Neural-network predictions for known or invented materials.

1. Co with Mg in solid solution (600 K): ML-DFT-r2SCAN free energy of segregation to grain boundaries -0.5 eV
2. Au with Ti in solid solution (600 K): ML-DFT-r2SCAN free energy of segregation to grain boundaries -0.1 eV